Formula, Space group, Functional, Result
Ga2 La3 Pd4, C2/m, ML-r2SCAN, bulk over shear modulus 5.13
Gd2 Ir1 O6, P321, ML-r2SCAN, cohesive energy 6.06 eV/atom
Pb2ScOsO6, Ima2, ML-r2SCAN, resistivity times mean free path 87 ×10⁻¹⁶ Ω m²
Cu1 Ga1 Se4 Zn2, I-42m, ML-r2SCAN, widest phonon gap 5 cm-1
Au8 In1 Sb4, P-1, ML-r2SCAN, highest plasma frequency 4.77 eV
CsNi2Nb3O10, Cmm2, ML-r2SCAN, reflectance below the gap 0.134
Cl3 Cs1 I1 Pt1 Tl1, P-31m, ML-r²SCAN+rVV10, predicted least direct gap 1.83 eV
Be2AlNbO6, R-3, ML-r²SCAN+U, predicted gap slope with log volume -2.62 eV